Machine-learning estimates, not calculations

surrogate HSE06 predicts that the La-on-Zr substitution next to interstitial O in monoclinic ZrO2 has a binding energy (positive if they attract) (La_Zr(-1) + O_i(0) → La_Zr–O_i(-1)) of 0.49 eV.
estimated HSE06 predicts that Cl on the Sb sublattice and one Ge atom in place of a host Ga atom side by side in zinc-blende GaSb (space group F-43m) has a complex binding energy for total charge -1 of 0.7 eV.
ML-estimated HSE06 gives Nb on Ga's site next to interstitial H in zinc-blende GaAs a binding energy (positive if they attract) (Nb_Ga(0) + H_i(+1) → Nb_Ga–H_i(+1)) of 0.8 eV.
ML-estimated HSE06 predicts that a nearest-neighbor pair of a lanthanum atom occupying a tungsten site and a hafnium atom occupying a tungsten site in 2H-WSe2 (space group P63/mmc) has a pair binding energy at total charge -1 of 0.82 eV.
ML-estimated HSE06 gives the Sn_Al-N_i complex in θ-Al2O3 a binding energy of the neutral pair of 3.2 eV.
ML-HSE06 predicts that one Mo atom in place of a host Ga atom with the Be-on-Ga substitution as its nearest neighbour in wurtzite GaN has a binding energy for Be_Ga(-1) + Mo_Ga(0) → Be_Ga–Mo_Ga(-1) of 0.13 eV.
ML-estimated HSE06 gives a nearest-neighbor pair of a Be_i interstitial and lithium replacing a gallium atom in monoclinic Ga2O3 a complex binding energy, Li_Ga(-1) + Be_i(+2) → Li_Ga–Be_i(+1) of 2.12 eV.
ML-HSE06 gives substitutional B on the Si site and Cl occupying one Si site side by side in diamond cubic Si (space group Fd-3m) a complex binding energy, B_Si(-1) + Cl_Si(+2) → B_Si–Cl_Si(+1) of 1.08 eV.